A fitted model's guesses for real and hypothetical materials (not calculations)

Cd3InGaSnTe4 in P-1 | ML-DFT-r2SCAN | formation enthalpy: -0.37 eV per atom
Ru(0001) on LaB6(111) (calcium hexaboride structure) | ML-r2SCAN+rVV10 (remark: this method failed a lab check) | work of separation (WoS): 3.14 J/m^2
Zn6Hg3As4S12 in R3, Ge on As's site | ML-r2SCAN with HSE06 band edges (remark: further charges may be stable) | acceptor level (0/1-) above E<sub>v</sub>: 0.64 eV
Co<sub>10</sub>FeO<sub>3</sub> in #225, (Co_Fe + Fe_Co) defect complex, charge: 0 | ML-DFT-r2SCAN | formation energy of a close antisite pair: 0.02 eV
TiHf<sub>3</sub>O<sub>8</sub> in #2, Vac<sub>O</sub> migration, ion charge: -2, path: the easiest | ML-r2SCAN on a learned potential's paths | migration barrier E<sub>m</sub>: 0.77 eV
WIn<sub>6</sub>O<sub>12</sub> in #148, Ga in an interstitial position | an ML model of the study of a defect (r2SCAN, against HSE06's band edges, with one trapped carrier's self-interaction removed) (remark: further charges may be stable) | defect formation energy (DFE) with E<sub>F</sub> at the center of the band gap, under defect-favoring growth conditions: -0.79 eV
a-SiO<sub>2</sub>/a-HfO<sub>2</sub> interface with TbO_x interlayer (Tb dose 10.9×10¹⁴ cm⁻²) | ML-DFT-r2SCAN (remark: a learned potential made the glass; this method failed a lab check; the HfO2 is largely crystalline) | threshold-voltage change (ΔV<sub>TH</sub>): -0.410 V
Mo<sub>66</sub>Al<sub>26</sub>O<sub>8</sub> glass (2.332 g/cm3) | ML-r2SCAN+rVV10 (remark: a learned potential made the glass) | E: 182 GPa
Al<sub>2</sub>O<sub>3</sub>-TiO<sub>2</sub>-SiO<sub>2</sub> glass (molar ratio 39.9:50.3:9.8) | ML-r2SCAN+rVV10 (remark: a learned potential made the glass) | mass density ρ<sub>m</sub>: 3.41 g/cc
Cr<sub>2</sub>SbTe<sub>2</sub> (2L) | ML-r2SCAN+rVV10 (remark: this method failed a lab check) | interlayer separation energy: 0.397 J/m^2
PdLa<sub>2</sub>O<sub>8</sub> in #123 | ML-DFT-r2SCAN | bare plasma frequency ω<sub>pl</sub>: 1.70 eV
β-Ga<sub>2</sub>O<sub>3</sub>(-201) contacted by HfRh<sub>3</sub> | ML-DFT-r2SCAN | energy per unit interface area: 0.28 J/m^2
P213 CoSi(100) on Fm-3m ZrO2(111) | ML-r2SCAN+rVV10 with HSE06 band edges (remark: this method failed a lab check) | Φ<sub>Bn</sub>: 1.34 eV
amorphous Si14In11Te75 | ML-r2SCAN+rVV10 (remark: a learned potential made the glass) | mass density ρ<sub>m</sub>: 5.18 g/cc
Al<sub>3</sub>Sc<sub>3</sub>Gd<sub>2</sub>O<sub>12</sub> in #206 | ML-r2SCAN+rVV10 | formation enthalpy: -3.70 eV per atom
potassium gallium sulfate in #12 | ML-DFT-HSE06 | high-frequency dielectric constant: 2.41
Ta2Si2GeRh2 in P2/m | ML-r2SCAN+rVV10 | estimated band gap: 0.00 eV
AlN(0001) contacted by Nb<sub>5</sub>Sb<sub>4</sub> | ML-DFT-r2SCAN | energy per unit interface area: 2.20 J/m^2
AgFe electrode on amorphous HfSiO<sub>4</sub>, interfacial oxygen 2 nm⁻² | ML-DFT-r2SCAN (remark: a learned potential made the glass; this method failed a lab check) | effective work function of the metal on the dielectric: 4.66 eV
TiSr<sub>2</sub>SiO<sub>6</sub> in #1 | ML-DFT-r2SCAN | optical dielectric constant calculated with r2SCAN: 3.73
Rh2Si on 4H-SiC(0001) | ML-r2SCAN with HSE06 band edges (remark: this method failed a lab check) | Φ<sub>Bn</sub>: 1.46 eV
HfZn<sub>4</sub>N<sub>4</sub> in #62 | ML-DFT-r2SCAN | formation enthalpy: -0.47 eV per atom
Mo3Nb2Ga3 in P63/mcm | ML-r2SCAN, quasi-harmonic to first order | α<sub>V</sub>/3 at 300 K (r2SCAN): 7.2 ×10⁻⁶ K⁻¹
silicon(IV) oxide(101) surface in #137 | an ML model of the study of adsorption in HSE06+D4 (starting from r2SCAN's structures) | adsorption energy of fluorine from HSE06 with the D4 dispersion correction: 1.20 eV
Pt<sub>10</sub>Pd<sub>6</sub>Ni<sub>5</sub>Sr<sub>2</sub>Ba(011) surface in #71 | ML-DFT-r2SCAN | work function φ: 3.75 eV
S<sub>30</sub>Si<sub>29</sub>Se<sub>21</sub>Te<sub>20</sub> glass | ML-DFT-r2SCAN (remark: a learned potential made the glass) | static k value: 6.47
In<sub>58</sub>C<sub>42</sub> glass | ML-r2SCAN+rVV10 (remark: a learned potential made the glass) | mass density ρ<sub>m</sub>: 6.30 g/cc
TiCr<sub>3</sub>K<sub>3</sub>O<sub>8</sub>(01-18) surface in #166 | ML-DFT-r2SCAN | E<sub>vac</sub> − E<sub>VBM</sub>: 2.99 eV
rhombohedral InSe(0001) with a wurtz-stannite Cu<sub>2</sub>ZnSiS<sub>4</sub>(110) overlayer | ML-r2SCAN+rVV10 with HSE06 band edges | valence band step from InSe to Cu<sub>2</sub>ZnSiS<sub>4</sub>: 0.35 eV
Hg0.375Zn0.625Se/In0.5625Al0.375Ga0.0625P on GaAs(001) | ML-HSE06 + SOC (remark: this method failed a lab check) | conduction band step from Hg<sub>0.375</sub>Zn<sub>0.625</sub>Se to In<sub>0.5625</sub>Al<sub>0.375</sub>Ga<sub>0.0625</sub>P: 0.95 eV
amorphous Zn52Mg29In19 oxide | ML-r2SCAN+rVV10 (remark: a learned potential made the glass) | E: 103 GPa
WAlScO<sub>6</sub> in #1 | ML-DFT-HSE06 | estimated band gap: 4.33 eV